compound, symmetry, theory, ħω_p (max) [eV]
Pd₂Al₃, R3̄m, ML-r²SCAN, 6.6